Be₂BPN₄ (No. 82); ML-r²SCAN; electron effective mass mn* (density of states) 0.6 m_e